Values estimated by a neural network (not simulated directly).

When FeNi5Ge [P4/mmm] is calculated with ML-DFT (r2SCAN), the reflectivity (550 nm) is 66.4 %. When La5Ag2Co [No. 55] is calculated with ML-DFT (r2SCAN), the reflectivity (550 nm) is 58.3 %. When Ni20Sb3B6 [No. 225] is calculated with ML-DFT (r2SCAN), the reflectivity (550 nm) is 50.0 %. When Ti2AuGa [No. 65] is calculated with ML-DFT (r2SCAN), the reflectivity (550 nm) is 50.1 %.